Estimates for ideal, clean interfaces

* Fd-3m SrPd2(111) on I4/mcm Nb5Si3(101): surrogate r2SCAN+rVV10 ideal work of separation 2.6 J/m²
* I4/m Zr5Te4(110) on P-3m1 Ta2C(10-10): surrogate r2SCAN+rVV10 ideal work of separation 2.4 J/m²
* lead sulfide (111)/zirconium disulfide (0001) stack: surrogate r2SCAN+rVV10 ideal work of separation 0.3 J/m²
* nickel nitride (0001)/magnesium diboride (0001) stack: surrogate r2SCAN+rVV10 ideal work of separation 5 J/m²
* Pnnm RuP2(001) on I4/mmm RbAgO(101): surrogate r2SCAN+rVV10 ideal work of separation 1.2 J/m²
* Os(0001) on V-ended VB2(0001) (aluminium diboride structure): surrogate r2SCAN+rVV10 (remark: this method has passed no lab check, and failed one on pairs that react) ideal work of separation 6.1 J/m²
* silver indium selenide (101)/cesium bromide (110) stack: surrogate r2SCAN+rVV10 ideal work of separation 0.3 J/m²
* Ti2AlN(0001)/HfRu(111) stack: surrogate r2SCAN+rVV10 ideal work of separation 4.9 J/m²
* interface between platinum(001) and cobalt disilicide (110): surrogate r2SCAN+rVV10 (remark: this method has passed no lab check, and failed one on pairs that react) ideal work of separation 4.7 J/m²
* silver(111)/lithium(100) stack: surrogate r2SCAN+rVV10 ideal work of separation 1.6 J/m²
* Cmce Ga(100) on P63/m Sr3GaN3(0001): surrogate r2SCAN+rVV10 (remark: this method failed a lab check: work of separation) ideal work of separation 1.6 J/m²
* R-3c InF3(0001) on F-43m AlSb(111)A: surrogate r2SCAN+rVV10 ideal work of separation 1 J/m²